Estimates, from a fitted model

# ML-estimated lattice thermal conductivity [W/mK]; ML-estimated thermal conductivity k [W/(m K)]; ML-estimated volume per atom [Å³/atom]; ML-estimated thermal expansion coefficient α [10⁻⁶/K]
V$_2$NiPd$_2$ | 9.8 23.5 13.49 11.7
SrZn$_2$Bi$_2$ (P$\bar{3}$m1, No. 164) | 1.77 1.88 28.8 16.1
Rh$_7$C$_3$ | 5.3 18.0 11.67 8.8
Sr$_3$InAs$_3$ (P2$_1$/c, No. 14) | 1.25 1.21 29.2 14.4
CuSnTe$_2$ | 1.98 1.86 28.5 12.8
AgIn$_{0.3}$Al$_{0.7}$Te$_2$ | 0.88 0.73 30.6 7.2
Pr$_{0.9}$Co$_{0.12}$Fe$_{3.88}$Sb$_{12}$ | 1.26 1.51 22.3 13.3
MgSnAs$_2$ | 8.7 5.6 27.1 4.8